Estimates for ideal, clean interfaces

surrogate r²SCAN+rVV10 gives a Ba₃SnO(110)/Ti₂AlN(0001) stack a work of interfacial separation of 1.61 J/m². surrogate r²SCAN+rVV10 gives P6/mmm ZrB2(11-20) on Fm-3m Au(111) a work of interfacial separation of 3.04 J/m². surrogate r²SCAN+rVV10 gives a Sr₂NBr(0001)/InVO₄(010) stack a work of interfacial separation of 1.04 J/m². surrogate r²SCAN+rVV10 predicts that a Ta(100)/NbAs(103) stack has a work of interfacial separation of 3.63 J/m². surrogate r²SCAN+rVV10 predicts that a FePt(100)/VH₂(111) stack has a work of interfacial separation of 3.66 J/m². surrogate r²SCAN+rVV10 gives a Si₂N₂O(100)/Ba₃P₂O₈(0001) stack a work of interfacial separation of 0.79 J/m². surrogate r²SCAN+rVV10 predicts that Fm-3m Au(100) on Fm-3m ThGe(100) has a work of interfacial separation of 2.42 J/m². surrogate r²SCAN+rVV10 gives a Mg(10-10)/Sc₂O₂S(0001) stack (remark: this method failed a lab check: work of separation) a work of interfacial separation of 0.72 J/m². surrogate r²SCAN+rVV10 gives a ThCl₄(001)/RbGeI₃(110) stack a work of interfacial separation of 0.2 J/m². surrogate r²SCAN+rVV10 gives a Cu₃Au(111) coating on Sr-terminated orthorhombic perovskite-type SrHfO₃(010) (remark: this method failed a lab check: a work of adhesion's change between two substrates) a work of separation (WoS) of 0.99 J/m². surrogate r²SCAN+rVV10 gives a ZrTe(10-11)/Nb₃Sn(110) stack a work of interfacial separation of 3.11 J/m². surrogate r²SCAN+rVV10 predicts that a K₃AuO(110)/AlAsO₄(01-12) stack has a work of interfacial separation of 1.63 J/m².